Approximate values from a learned model for real and hypothetical materials (not first-principles results)

compound  space group  method  Poisson ratio
MgBeSn2As4  I-4, No. 82  ML-r²SCAN  0.26
LaY4Mn2Rh  Cmm2, No. 35  ML-r²SCAN  0.29
Ga3IrSi4  P-4m2, No. 115  ML-r²SCAN  0.30
Rb3MgFe4Mo7O30  P1, No. 1  ML-r²SCAN+U  0.25